A machine-learned model estimated all of the following values to approximate the stated functional; they are not calculations or measurements. Some random noise has been added.

Question: For substitutional Mn complexed with substitutional Sc in diamond (carbon), what is the binding energy Eb for neutral defects (> 0 is attractive) in ML-HSE06 hybrid DFT? Answer: about 0.95 eV.
Using ML-HSE06 hybrid DFT, we find that the binding energy (positive if they attract) (between neutral defects) for C on Si's site next to interstitial Pt in ZrSiO4 (I41/amd) is 2.5 eV.
The ML-HSE06 hybrid DFT binding energy (neutral pair from neutral constituents, energy released on pairing) for As on O's site next to Li on Hf's site in HfO2 (Pca21) is about 4.9 eV.
Evaluating the binding energy (positive if they attract) (between neutral defects) for the sulfur–phosphorus complex (S$_\text{i}$–P$_\text{In}$) in monoclinic IGZO (InGaZnO$_4$) (P2/m, ordered alloy) with ML-HSE06 hybrid DFT gives 3.24 eV.
The ML-HSE06 hybrid DFT binding energy (positive if they attract) (between neutral defects) for the Se–Cl complex (Se(O)–Cl(i)) in α-quartz GeO2 is 0.7 eV.
If you need the binding energy of the complex (isolated defects minus complex) for neutral pair from neutral constituents for the complex formed by a ruthenium-on-boron substitution and interstitial iron in h-BN, ML-HSE06 hybrid DFT gives about 2.79 eV.
The binding energy of the complex (energy released on pairing) for neutral pair from neutral constituents that ML-HSE06 hybrid DFT assigns to a complex of a F interstitial and a N-on-O substitution in tetragonal germania is 2.8 eV.
The binding energy (positive if they attract) (between neutral defects) obtained with ML-HSE06 hybrid DFT for a N dopant on an O site paired with a Co dopant on a Sc site in C-type scandium oxide is 0.3 eV.
The short answer is that the ML-HSE06 hybrid DFT pair binding energy (positive = bound) for neutral defects for Sb incorporated on the In sublattice paired with a vanadium interstitial in indium monophosphide is about 1.2 eV.
The ML-HSE06 hybrid DFT prediction for the binding energy (positive if they attract) (between neutral defects) of a zinc–tungsten defect pair (Zn_{Ga}–W_{i}) in alpha-GaN is about 4.00 eV.
The value we adopt for the ML-HSE06 hybrid DFT E$_{bind}$ (> 0 is attractive) for neutral defects of the complex formed by gallium at the zinc position and strontium at the zinc position (Ga$_\text{Zn}$–Sr$_\text{Zn}$) in zinc monoselenide is 1.1 eV.
In this work, the binding energy (positive if they attract) (between neutral defects) for S(O)–Bi(O) in cubic Y2O3 at the ML-HSE06 hybrid DFT level is 0.2 eV.
Next is a vacant Se site immediately neighbouring the silicon-on-Mo substitution in monolayer MoSe₂, where ML-HSE06 hybrid DFT puts the neutral binding energy (referenced to the two isolated neutral defects, positive if pairing is favoured) at 2.36 eV.
